Surrogate-model predictions

monoclinic IGZO (space group P2/m), complex of Ca incorporated on the Ga sublattice and Mn incorporated on the Ga sublattice (Ca<sub>Ga</sub>–Mn<sub>Ga</sub>), long-range-ordered alloy
functional: ML-predicted HSE06
binding energy (Ca<sub>Ga</sub><sup>0</sup> + Mn<sub>Ga</sub><sup>+</sup> ⇌ (Ca<sub>Ga</sub>-Mn<sub>Ga</sub>)<sup>+</sup>, positive means attraction): 0.82 eV

wurtzite GaN (space group P63mc), Li on Ga's site next to interstitial Cu
functional: surrogate HSE06
binding energy (neutral defects, positive means attraction): 5.53 eV

periclase (magnesium oxide), complex of La incorporated on the Mg sublattice and Sn incorporated on the Mg sublattice (La<sub>Mg</sub>–Sn<sub>Mg</sub>)
functional: ML-estimated HSE06
binding energy (neutral defects, positive means attraction): 0.84 eV

HfO2 (space group Pca21), Na on Hf's site next to Zr on Hf's site
functional: surrogate HSE06
binding energy (neutral defects, positive means attraction): 0.03 eV

monoclinic zirconia, complex of S incorporated on the O sublattice and W incorporated on the Zr sublattice (S<sub>O</sub>–W<sub>Zr</sub>)
functional: surrogate HSE06
binding energy (E<sub>F</sub> at the CBM, positive means attraction): 0.92 eV

zincblende zinc selenide (space group F-43m), complex of Ni incorporated on the Zn sublattice and Cr at an interstitial site (Ni<sub>Zn</sub>–Cr<sub>i</sub>)
functional: surrogate HSE06
binding energy (Ni<sub>Zn</sub><sup>0</sup> + Cr<sub>i</sub><sup>+</sup> ⇌ (Ni<sub>Zn</sub>-Cr<sub>i</sub>)<sup>+</sup>, positive means attraction): 0.37 eV

fluorite calcium fluoride, complex of Ba incorporated on the Ca sublattice and H at an interstitial site (Ba<sub>Ca</sub>–H<sub>i</sub>)
functional: estimated HSE06
binding energy (Ba<sub>Ca</sub><sup>0</sup> + H<sub>i</sub><sup>-</sup> ⇌ (Ba<sub>Ca</sub>-H<sub>i</sub>)<sup>-</sup>, positive means attraction): 0.21 eV

CuAu-I ordered In<sub>0.5</sub>Ga<sub>0.5</sub>As (space group P-4m2), complex of an In-on-Ga antisite defect and Zr incorporated on the Ga sublattice (In<sub>Ga</sub>–Zr<sub>Ga</sub>), long-range-ordered alloy
functional: ML-predicted HSE06
binding energy (In<sub>Ga</sub><sup>0</sup> + Zr<sub>Ga</sub><sup>+</sup> ⇌ (In<sub>Ga</sub>-Zr<sub>Ga</sub>)<sup>+</sup>, positive means attraction): -0.01 eV

monoclinic ordered Hf<sub>0.5</sub>Zr<sub>0.5</sub>O<sub>2</sub> (space group Pc), complex of Cu incorporated on the Zr sublattice and a Hf vacancy (Cu<sub>Zr</sub>–V<sub>Hf</sub>), long-range-ordered alloy
functional: ML-estimated HSE06
binding energy (neutral defects, positive means attraction): 1.25 eV

c-boron arsenide, complex of C incorporated on the B sublattice and P incorporated on the As sublattice (C<sub>B</sub>–P<sub>As</sub>)
functional: ML-estimated HSE06
binding energy (neutral defects, positive means attraction): 0.35 eV

bixbyite In2O3 (space group Ia-3), Te on O's site next to interstitial Na
functional: ML-HSE06
binding energy (Te<sub>O</sub><sup>4+</sup> + Na<sub>i</sub><sup>+</sup> ⇌ (Te<sub>O</sub>-Na<sub>i</sub>)<sup>5+</sup>, positive means attraction): -0.94 eV

C-type yttrium oxide, complex of Nb incorporated on the Y sublattice and Si incorporated on the Y sublattice (Nb<sub>Y</sub>–Si<sub>Y</sub>)
functional: estimated HSE06
binding energy (Nb<sub>Y</sub><sup>0</sup> + Si<sub>Y</sub><sup>2-</sup> + e⁻ ⇌ (Nb<sub>Y</sub>-Si<sub>Y</sub>)<sup>3-</sup>, positive means attraction): 0.75 eV

2H-WS2 (space group P63/mmc), C on S's site next to F on S's site
functional: estimated HSE06
binding energy (C<sub>S</sub><sup>-</sup> + F<sub>S</sub><sup>+</sup> ⇌ (C<sub>S</sub>-F<sub>S</sub>)<sup>0</sup>, positive means attraction): 0.8 eV

zincblende gallium phosphide (space group F-43m), complex of Si incorporated on the Ga sublattice and Cu at an interstitial site (Si<sub>Ga</sub>–Cu<sub>i</sub>)
functional: ML-estimated HSE06
binding energy (Si<sub>Ga</sub><sup>+</sup> + Cu<sub>i</sub><sup>+</sup> ⇌ (Si<sub>Ga</sub>-Cu<sub>i</sub>)<sup>2+</sup>, positive means attraction): -0.29 eV

quartz (silica) (space group P3<sub>2</sub>21), complex of Nb incorporated on the Si sublattice and C at an interstitial site (Nb<sub>Si</sub>–C<sub>i</sub>)
functional: ML-estimated HSE06
binding energy (Nb<sub>Si</sub><sup>+</sup> + C<sub>i</sub><sup>+</sup> ⇌ (Nb<sub>Si</sub>-C<sub>i</sub>)<sup>2+</sup>, positive means attraction): -0.52 eV

2H-tungsten diselenide, complex of F incorporated on the Se sublattice and H at an interstitial site (F<sub>Se</sub>–H<sub>i</sub>)
functional: ML-HSE06
binding energy (F<sub>Se</sub><sup>0</sup> + H<sub>i</sub><sup>+</sup> ⇌ (F<sub>Se</sub>-H<sub>i</sub>)<sup>+</sup>, positive means attraction): 0.36 eV